Values estimated by a neural network for real and hypothetical materials (not simulated directly)

| Formula | Symmetry | Case | Theory | Remark | Result |
|---|---|---|---|---|---|
| monolayer HfSe2 on Au(100) | - | - | ML-r²SCAN+rVV10 with HSE06 band edges | this method failed a lab check | n-type Schottky barrier 0.27 eV |
| glassy (La2O3)0.316(SiO2)0.461(MgO)0.224 | - | - | ML-HSE | a learned potential made the glass | predicted energy gap including band tails 5.50 eV |
| BiAgS2 | Pnma | - | ML-r²SCAN+rVV10 | - | me* 0.47 m₀ |
| Y3BC2N (100) | Cmcm | - | ML-GGA-PBEsol | - | surface formation energy 1.38 J/m^2 |
| Bi4SeS5 | C2/m | - | ML-r²SCAN+rVV10 | - | me* 0.214 m₀ |
| Y3Zn6Ni4PdRh4 | R3m | - | ML-r²SCAN | - | predicted band gap 0.00 eV |
| Zr5Sn3Ge | P63/mcm | - | ML-r²SCAN | without LO-TO splitting | highest phonon wavenumber at q = 0 (without LO–TO splitting) 281 cm-1 |
| SrEuAl3O7 | R3 | - | ML-r²SCAN | - | hole effective mass mp* 10.7 m₀ |
| glassy Ta0.58La0.24Si0.18O1.22N0.63 | - | - | ML-HSE | a learned potential made the glass | predicted energy gap including band tails 3.56 eV |
| CaSc2Ni | Pnma | (100) surface | ML-RPBE | - | RPBE ΔE_ads(*Cl) -2.92 eV |
| orthorhombic InGaN2 (100) [wurtzite (11-20)]/hexagonal AlN (11-20) interface | - | - | ML-r²SCAN+rVV10 with HSE06 band edges | - | valence-band edge of the film above that of the substrate 0.98 eV |
| Hf2Ru4AsSi | P4/mmm | (111) surface | ML-r²SCAN | - | WF 4.07 eV |
| ScSeBr | P21/c | - | ML-r²SCAN+rVV10 | - | average LTC at 300 K excluding isotope scattering, from r2SCAN Boltzmann transport calculations 2.53 W m-1 K-1 |
| Mo2N (101)–Ir (001) interface | - | - | ML-r²SCAN+rVV10 | this method failed a lab check | interface separation energy 4.70 J/m^2 |
| Na3Li5Fe3Sn2Se9 | P3m1 | - | ML-HSE | - | predicted band gap 1.41 eV |
| Ti3MoMn2 | P-3m1 | - | ML-r²SCAN, quasi-harmonic to first order | - | mean linear thermal expansion coefficient at 300 K from r2SCAN 10.0 ppm/K |
| phosphorene monolayer/PdTe2 | - | - | ML-r²SCAN+rVV10 with HSE06 band edges | this method failed a lab check | n-type Schottky barrier 0.79 eV |
| SrGeAg2 | P-3m1 | - | ML-HSE | - | predicted band gap 0.00 eV |
| CaAg2SiS4 | I222 | - | ML-r²SCAN+rVV10 | - | hole effective mass mp* 0.41 m₀ |
| BaVOF4 | Fdd2 | (010) surface, from the bulk band edges | ML-HSE | - | E_vac − E_VBM 7.03 eV |
| Nb | Im-3m | dilute Ca solute | ML-r²SCAN | - | E_sol relative to the pure solute element 2.32 eV |
| Al0.5625Ga0.4375P/Al0.1875Ga0.8125P0.875Sb0.125 on InP(001) | - | - | ML-HSE06 with spin–orbit coupling | this method failed a lab check | conduction-band edge of the second layer above that of the first layer 0.08 eV |
| LaPd5Sb (111) | P4/mmm | - | ML-r²SCAN+rVV10 | - | WF 3.94 eV |
| SnO2 | P42/mnm | Fe-for-Sn substitution | ML-PBE0 | further charges may be stable | (0/+) level relative to the valence band maximum 0.61 eV |